Task: estimate the ML-r2SCAN+rVV10 result for Si0.59La0.23Ti0.18O1.885 glass (remark: a learned potential made the glass).
Answer: average bond length 1.977 angstrom

Q: What does ML-r2SCAN+rVV10 give for amorphous Si42Mo35Ta23 oxide (remark: a learned potential made the glass)?
A: The average bond length is 1.807 angstrom.